ML-r²SCAN+rVV10 with HSE06 band edges gives S vacancy in CdIn4As4S (space group R3m) (in the growth that favours it most) (remark: further charges may be stable) a formation energy with Fermi level in mid gap of 1.22 eV. ML-DFT-r2SCAN predicts that Ba2Cu3AgGe4 (space group P-4m2) has a bulk modulus of 69 GPa.